Note: every value here is a machine-learned estimate of the named method's result; none was calculated or measured. Some random noise has been added.

For germanium with interstitial Co sitting right next to one Hf atom in place of a host Ge atom, we find the estimated HSE06 defect-pair binding energy (all species neutral, positive for attraction) to be 0.9 eV.
At the estimated HSE06 level, the binding energy (neutral pair relative to its separate neutral parts, positive if bound) for a vacant lattice site next to Hf substituting for Si in silicon is 3.1 eV.
Next is the Se-on-Si substitution sitting between the amorphous HfO1.22N0.52 film and the SiGe(001) surface (remark: an idealized interface; a learned potential made the glass), where estimated r2SCAN puts the segregation energy (final minus initial energy as the dopant leaves the semiconductor interior for the best interface site) at -1.4 eV.
For a system consisting of Li occupying one Ge site adjacent to a single Pd atom replacing Ge in Ge, the estimated HSE06 neutral-state binding energy is 1.3 eV.
The estimated HSE06 neutral binding energy (referenced to the two isolated neutral defects, positive if pairing is favoured) for one Si atom in place of a host O atom and the Re_Zn substitutional defect in adjacent positions in the InGaZnO4 lattice is 2.4 eV.
For Cu(111) bonded to B2O3(01-11) (trigonal boria structure) with an amount of S equivalent to 1/4 ML in between (remark: this method failed a lab check: a work of adhesion's change between two substrates), the interfacial work of separation (both surfaces relaxed, impurity retained by the one that binds it more strongly) expected from estimated r2SCAN+rVV10 is 0.43 J/m².
For the best-site segregation energy of substitutional P where Ni3Ge meets Ge(110) (remark: an idealized interface), estimated r2SCAN yields -1.42 eV.
Based on estimated r2SCAN, the energy of segregation (dopant at the optimal interface site minus dopant in the semiconductor) for a substitutional C atom placed at the HfGa2-on-Ge(001) interface (remark: an idealized interface) is estimated at about -1.05 eV.
Checked the estimated r2SCAN bulk-to-interface segregation energy for As at a site normally held by Si at the Si(001) face beneath a layer of VGe2 (remark: an idealized interface) and got -0.69 eV.
Modelling the Pb(111)-on-Ti-ended Mn5Si3-type Ti5Si3(10-11) interface carrying F at a coverage of 1/2 ML (remark: not checked against measurements) with estimated r2SCAN, one finds that the film-substrate work of separation (including relaxation, with the impurity remaining on the surface where it is more stable) is about 0.5 J/m².
With exchange and correlation described by estimated r2SCAN, the bulk-to-interface transfer energy (dopant energy at the best interface site minus that in the semiconductor) for Se on the Ge sublattice placed at the NiSi2-on-Ge(111) interface (remark: an idealized interface) is -1.9 eV.
At the estimated HSE06 level, the neutral-pair binding energy for the first-neighbour pair formed by the Zr_Ge substitutional defect and substitutional B on the Ge site in SiGe, ordered as zinc blende (the real alloy is random) is 0.4 eV.
